CaHf0.5Sn0.5O3/NaTa0.5Sb0.5O3 heterojunction grown on LSAT(001) by an ML model of a dielectric-dependent hybrid with spin–orbit coupling (remark: this method failed a lab check) -> conduction band offset of NaTa0.5Sb0.5O3 with respect to CaHf0.5Sn0.5O3 -1.6 eV
Na2Nb2(As2O7)3 (space group P63/m, hexagonal) by ML-DFT-r2SCAN -> mh 8 m0
KLaS2 (0001) contacted by Pt (111) by ML-r²SCAN+rVV10 with HSE06 band edges (remark: this method failed a lab check) -> n-type Schottky barrier height 3.1 eV
SiGe (100) contacted by IrO2 by ML-DFT-r2SCAN -> interfacial energy σ -4.0 J/m2
Ta-ended Ta2AlC (0001)–V (110) interface by ML-r²SCAN+rVV10 (remark: this method failed a lab check) -> interfacial cleavage energy 5.3 J/m2
EuHfF7 (space group P21/c, monoclinic), (100) slab by ML-DFT-r2SCAN -> ionization potential 9.1 eV
SrYNpSiO7 (space group P-31c, trigonal) by ML-DFT-r2SCAN -> εs 16
Ca2Fe3Si4 (space group Cmcm) by ML-DFT-r2SCAN -> predicted bandgap 0.0 eV
melt-quenched amorphous Si-P-Bi-O (cation ratio Si:P:Bi = 66:23:11) by ML-r²SCAN+rVV10 (remark: a learned potential made the glass) -> density ρ 2.9 g/cc
Zn (0001)/single-layer MoTe2 contact by ML-r²SCAN+rVV10 with HSE06 band edges (remark: this method failed a lab check) -> n-type Schottky barrier height 0.5 eV
Nb3In2Ir8Rh (space group Pbam, orthorhombic), (201) slab by ML-DFT-r2SCAN -> r2SCAN-calculated sulfur adsorption energy ΔE_S -2.6 eV
Hg0.5Cd0.5S0.625Se0.375/In0.9375Al0.0625As0.75Sb0.25 heterojunction grown on InP(001) by ML-HSE06 with spin–orbit coupling (remark: this method failed a lab check) -> valence band offset of Hg0.5Cd0.5S0.625Se0.375 with respect to In0.9375Al0.0625As0.75Sb0.25 -1.1 eV
AlN (0001) contacted by Zr5Ge3 by ML-DFT-r2SCAN -> interfacial energy σ 2.1 J/m2
BaZnO2 (space group P3121) by ML-DFT-r2SCAN -> average linear thermal expansion coefficient at 300 K 9 ×10⁻⁶ K⁻¹
two-layer NbO2Br slab by ML-r²SCAN+rVV10 (remark: this method failed a lab check) -> reversible work of separation per unit interface area 0.25 J/m2
AlN (11−20)–Hf (0001) interface by ML-r²SCAN+rVV10 (remark: this method failed a lab check) -> interfacial cleavage energy 2.7 J/m2
BiScO3/K0.5Na0.5NbO3 on NdScO3(001) by an ML model of a dielectric-dependent hybrid with spin–orbit coupling (remark: this method failed a lab check) -> valence band offset of BiScO3 with respect to K0.5Na0.5NbO3 0.6 eV
Ta3Ti (space group Pm-3n), (100) surface by ML-DFT-r2SCAN -> surface formation energy 2.5 J/m2
GeSi2P4 (space group C2, monoclinic) by ML-DFT-r2SCAN -> heat of formation -0.1 eV per atom
CsKLi4Se2Te (space group P4/nmm, tetragonal) by ML-HSEsol -> predicted bandgap 3.1 eV
melt-quenched amorphous Al-doped GeO2 (9 cation % Al) by an ML model of a learned potential -> density ρ 3.1 g/cc
CrSnS3 (space group R-3, rhombohedral) by ML-r²SCAN+rVV10 -> bulk modulus K 40 GPa
Cs2LuCoAg2Te3 (space group Cmce, orthorhombic) by ML-DFT-r2SCAN -> average linear thermal expansion coefficient at 300 K 23 ×10⁻⁶ K⁻¹
melt-quenched amorphous (Bi0.65La0.35)2O3 by ML-r²SCAN+rVV10 (remark: a learned potential made the glass) -> density ρ 7.4 g/cc